Surrogate-model predictions

Compound, Functional, Remark, Interfacial work of separation [J m⁻²]
KAs(001)/Ca₂Si(100) interface, ML-predicted r²SCAN+rVV10, -, 0.68
MoP(0001)/KAgO(110) interface, ML-predicted r²SCAN+rVV10, this method failed a lab check: work of separation, 1.79